These notes report only estimates from a machine-learned model of what the named methods would give, not calculations or measurements. Some random noise has been added.

In the ML-estimated HSE06 description of the defect in Ge made by adding an extra C atom between lattice sites to a complex of one vacancy and two In on adjoining lattice sites, the interstitial binding energy (relative to the existing neutral cluster and a distant neutral interstitial, positive if bound) is 4.0 eV.
In ML-estimated r2SCAN+rVV10, the relaxed film-substrate work of separation associated with a layer of Ru(0001) on a substrate of LiTaO3(10-10) (lithium niobate structure) with an amount of O equivalent to 0.42 ML sandwiched between them (remark: this method failed a lab check: a work of adhesion's change between two substrates) is 0.7 J/m2.
We consider an interface between CaAl2 and Si(111) containing interstitial Pt (remark: an idealized interface), for which the ML-estimated r2SCAN interface segregation energy (referenced to the dopant inside the semiconductor, negative if the best interface site attracts it) is -2.6 eV.
With exchange and correlation described by ML-estimated HSE06, the neutral binding energy (referenced to the two isolated neutral defects, positive if pairing is favoured) for the 1NN complex of an interstitial Mo atom with the H_O substitutional defect in SnO2 is about 1.61 eV.
The ML-estimated r2SCAN+rVV10 number for the relaxed interfacial work of separation of Ir(001) on NaF(001) (rock salt structure) with 6.4 atoms of Zr per square nanometre trapped beneath the film (remark: this method failed a lab check: a work of adhesion's change between two substrates) is 0.8 J/m².
When Na(110) bonded to SrF2(111) (fluorite structure) with H at 7.0 atoms per nm² in between (remark: not checked against measurements) is treated with ML-estimated r2SCAN, the relaxed adhesion energy (work per area to split the interface, minimized over which surface keeps the impurity) is 0.65 J/m2.
If you need the binding energy (energy released when two neutral defects form a neutral pair) for a single Si vacancy adjacent to As occupying one Si site in HfSiO4 (I41/amd), ML-estimated HSE06 gives 3.9 eV.
Based on ML-estimated r2SCAN, the work of separation (relaxed, with the impurity staying on whichever surface gives the lower energy) for the interface between Sb(0001) and Sr-ended cubic perovskite-type SrMoO3(001) containing H at an areal density of 6.4 nm^-2 (remark: not checked against measurements) is estimated at 0.1 J/m2.
ML-estimated r2SCAN+rVV10 film-substrate work of separation (including relaxation, with the impurity remaining on the surface where it is more stable) for W2B(101) (CuAl2 structure) covered first with O impurities at 7.4e14 cm⁻² and then with Sr(111) (remark: this method has passed no lab check, and failed one on pairs that react): 1.6 J/m2.
At the ML-estimated HSE06 level, the neutral complex binding energy for SiGe, ordered as zinc blende (the real alloy is random) containing one Cd atom in place of a host Ge atom and the In-on-Si substitution as nearest neighbours is 0.57 eV.
The defect-defect binding energy that ML-estimated HSE06 assigns to an interstitial Mo atom and Hf at an interstitial site on neighbouring sites in diamond (remark: all defects neutral) is 5.0 eV.
[ML-estimated HSE06] The interstitial detachment energy (cost of moving the added interstitial far from the cluster, all species neutral) for interstitial Pd added to a vacancy decorated with one Sn on adjacent substitutional sites in Ge is 2.7 eV.
